Predictions of a model fitted to DFT for real and hypothetical materials:

NaGeSi2As3 [P63/m], Na vacancy, in the growth that favours it most | ML-r2SCAN+rVV10 with HSE06 band edges (remark: further charges may be stable) | formation energy with the Fermi level at midgap: 0.69 eV